Surrogate-model predictions (not simulated directly).

[ML-r²SCAN+U+rVV10] NaCaUCl6 in P-31c, no. 163: CBM effective mass = 9.3 mₑ